At the ML-r²SCAN level, a NaGdO₂(101̄) slab in C2/m shows an ionization potential of 4.54 eV. According to ML-r²SCAN, a germanium dioxide(100) slab in I4̄2d has an ionization potential of 8.54 eV. According to ML-r²SCAN+rVV10, the (120) surface of Sr6Er4Hf3Ti2S22 in P21/m (remark: 4f levels left out) has an ionization potential of 5.44 eV. At the ML-r²SCAN level, an Ag₂CaO₂(221̄) slab in C2/c shows an ionization potential of 4.68 eV. According to ML-r²SCAN, a Cs₆Ca₄Th₂Sn₃Te₂₀(101) slab in Pnma has an ionization potential of 4.12 eV. According to ML-r²SCAN+U+rVV10, a Cu₂Fe₃O₆(112) slab in C2/m has an ionization potential of 5.69 eV. According to ML-r²SCAN, a Hf₇PdS₄O₁₂(101̄) slab in P2₁/m has an ionization potential of 5.74 eV. At the ML-r²SCAN level, an Ac₄Sc₃InO₁₂(001) slab in P2/c shows an ionization potential of 5.25 eV. According to ML-r²SCAN, the (101) surface of Lu2CdS4 in I-42d has an ionization potential of 5.99 eV. At the ML-r²SCAN+rVV10 level, an Au₂SnMoS₆(101) slab in P1 shows an ionization potential of 5.80 eV. According to ML-r²SCAN, a KNaLi₃Ca₂As₃(001) slab in Cmm2 has an ionization potential of 1.92 eV. According to ML-r²SCAN+rVV10, a Ca₂YAgSe₄(103) slab in P2/m has an ionization potential of 4.74 eV. According to ML-r²SCAN, the (10-1) surface of CsVF6 in C2/c has an ionization potential of 9.48 eV. At the ML-r²SCAN level, a MgAlF₅(001) slab in P2₁2₁2₁ shows an ionization potential of 9.70 eV. According to ML-r²SCAN+U, a magnesium metaborate(110) slab in P4₁22 has an ionization potential of 6.83 eV. At the ML-r²SCAN+rVV10 level, a Sr₂LiCuBi₂S₆(001) slab in Pnma shows an ionization potential of 5.01 eV. According to ML-r²SCAN+rVV10, the (010) surface of Ra2Nb2O7 in Cmc21 has an ionization potential of 6.94 eV. According to ML-r²SCAN, an Al₃Ga₃As₂P₄(106) slab in I4̄2d has an ionization potential of 5.65 eV. According to ML-r²SCAN, the (001) surface of Cs4ZnS3(S2) in P-1 has an ionization potential of 3.19 eV. According to ML-r²SCAN, an ordered Sn₀.₂₅Ge₀.₂₅Si₀.₅(010) slab in I2₁2₁2₁ has an ionization potential of 4.93 eV. At the ML-r²SCAN+rVV10 level, a NaTl₄Br₅(211) slab in Immm shows an ionization potential of 5.81 eV. At the ML-r²SCAN level, a Na₂RuAsO₆(010) slab in P2₁/c shows an ionization potential of 5.93 eV. According to ML-r²SCAN+rVV10, a C₂₄H₂₈Ni₂(101) slab in P1̄ has an ionization potential of 4.14 eV. At the ML-r²SCAN level, a Rb₂Ca₃SnP₄(001) slab in Ibam shows an ionization potential of 2.66 eV. According to ML-r²SCAN, a Zn₁₅PtO₁₆(101̄4) slab in R3̄m has an ionization potential of 4.44 eV. At the ML-r²SCAN+rVV10 level, a SrMn₂N₂(011̄1) slab in P3̄m1 shows an ionization potential of 2.47 eV. At the ML-r²SCAN level, the (111) surface of Cd11Fe2O14 in P-1 shows an ionization potential of 5.07 eV. At the ML-r²SCAN level, a K₃Ga₃OSe₄S(100) slab in P2₁/c shows an ionization potential of 4.83 eV. At the ML-r²SCAN+rVV10 level, a LiNb₃Cl₈(001) slab in Cmce shows an ionization potential of 5.25 eV. At the ML-r²SCAN+rVV10 level, a SrSn₂O₂(OH)₂(001) slab in P2₁/m shows an ionization potential of 5.16 eV. At the ML-r²SCAN+U+rVV10 level, a copper molybdate(001) slab in C2/m shows an ionization potential of 8.03 eV. At the ML-r²SCAN+rVV10 level, an Ag₂TcBr₆(101̄1) slab in P3̄1m shows an ionization potential of 6.32 eV.